Surrogate-model predictions

[ML-estimated r2SCAN+rVV10] TaN(10-10) [P-62m] on rhombohedral LiRhO2(0001) (remark: this method failed a lab check: work of separation): work of separation = 2.62 J/m²
[ML-estimated r2SCAN+rVV10] cubic Rb2O(111) on cubic K2Se(111): work of separation = 0.27 J/m²
[ML-estimated r2SCAN+rVV10] P21/c TaON(11-1) on Fm-3m NaI(100): work of separation = 0.34 J/m²
[ML-estimated r2SCAN+rVV10] orthorhombic YSi(010) on tetragonal SrS2(112) (remark: this method failed a lab check: work of separation): work of separation = 1.73 J/m²
[ML-estimated r2SCAN+rVV10] film of Al(111) on N-terminated Ti3AlN(111) (antiperovskite type) (remark: this method has passed no lab check, and failed one on pairs that react): work of separation = 2.26 J/m²
[ML-estimated r2SCAN+rVV10] trigonal BaMg2Sb2(10-11) on trigonal Er2O2Se(01-11): work of separation = 0.66 J/m²
[ML-estimated r2SCAN+rVV10] Pm-3m FeRh(110) on I4/mmm TiAl3(001): work of separation = 3.69 J/m²
[ML-estimated r2SCAN+rVV10] tetragonal VNi3(101) on orthorhombic TaIrTe4(001): work of separation = 1.97 J/m²
[ML-estimated r2SCAN+rVV10] film of Al3Sc(111) on NbN(001) (rock salt type) (remark: this method has passed no lab check, and failed one on pairs that react): work of separation = 1.78 J/m²
[ML-estimated r2SCAN+rVV10] tetragonal WB(001) on cubic TiTc(100): work of separation = 6.21 J/m²
[ML-estimated r2SCAN+rVV10] tetragonal TaNi2(001) on tetragonal HfSiO4(110) (remark: this method failed a lab check: work of separation): work of separation = 1.22 J/m²
[ML-estimated r2SCAN+rVV10] cubic PaAs(100) on tetragonal CdZnTe2(001) [zincblende (100)] (remark: this method failed a lab check: work of separation): work of separation = 0.74 J/m²
[ML-estimated r2SCAN+rVV10] cubic ScAl3(110) on cubic MgAl2O4(110) (remark: this method failed a lab check: work of separation): work of separation = 1.68 J/m²
[ML-estimated r2SCAN+rVV10] Fm-3m Al(111) on P3121 AlPO4(10-10) (remark: this method failed a lab check: work of separation): work of separation = 0.65 J/m²
[ML-estimated r2SCAN+rVV10] R-3m RbSmO2(0001) on I41/amd GdVO4(100): work of separation = 0.52 J/m²
[ML-estimated r2SCAN+rVV10] rhombohedral ZnPtF6(01-12) on rhombohedral Sr3P2O8(0001): work of separation = 0.48 J/m²
[ML-estimated r2SCAN+rVV10] hexagonal TiB2(0001) on tetragonal CuAl2(101): work of separation = 4.05 J/m²
[ML-estimated r2SCAN+rVV10] orthorhombic Ga(001) on hexagonal TaGe2(0001): work of separation = 2.05 J/m²
[ML-estimated r2SCAN+rVV10] orthorhombic Sr2Ge(001) on hexagonal GaN(10-10): work of separation = 1.47 J/m²
[ML-estimated r2SCAN+rVV10] orthorhombic PtGe(001) on rhombohedral NaHF2(01-12) (remark: this method failed a lab check: work of separation): work of separation = 0.3 J/m²
[ML-estimated r2SCAN+rVV10] Pm-3m Na3OCl(100) on Fm-3m Xe(110): work of separation = 0.16 J/m²
[ML-estimated r2SCAN+rVV10] cubic SrMnO3(100) on hexagonal GaN(11-20): work of separation = 2.98 J/m²
[ML-estimated r2SCAN+rVV10] orthorhombic Ni2Si(100) on monoclinic ZnWO4(110) (remark: this method failed a lab check: work of separation): work of separation = 1.63 J/m²
[ML-estimated r2SCAN+rVV10] tetragonal V3B2(201) on cubic ZnCr2O4(110) (remark: this method failed a lab check: work of separation): work of separation = 3.18 J/m²
[ML-estimated r2SCAN+rVV10] cubic Ag(100) on monoclinic In6S7(001) (remark: this method failed a lab check: work of separation): work of separation = 0.95 J/m²
[ML-estimated r2SCAN+rVV10] hexagonal Ta2GaC(0001) on hexagonal Mg(0001): work of separation = 3.43 J/m²
[ML-estimated r2SCAN+rVV10] film of Hf(0001) on Hf-terminated SrHfO3(010) (orthorhombic perovskite type) (remark: this method failed a lab check: a work of adhesion's change between two substrates): work of separation = 1.97 J/m²
[ML-estimated r2SCAN+rVV10] cubic NbIr3(111) on monoclinic NbSb2(10-1): work of separation = 2.53 J/m²
[ML-estimated r2SCAN+rVV10] Pt(001) on SrVO3(110) (cubic perovskite structure) (remark: this method has passed no lab check, and failed one on pairs that react): work of separation = 1.47 J/m²
[ML-estimated r2SCAN+rVV10] hexagonal MoN(10-11) on hexagonal AlTi4N3(0001): work of separation = 4.99 J/m²
[ML-estimated r2SCAN+rVV10] hexagonal LaCu2(0001) on orthorhombic GeSe(001) (remark: this method failed a lab check: work of separation): work of separation = 1.8 J/m²
[ML-estimated r2SCAN+rVV10] tetragonal Nb4O5(201) on orthorhombic SrGa2Te4(010) (remark: this method failed a lab check: work of separation): work of separation = 1.09 J/m²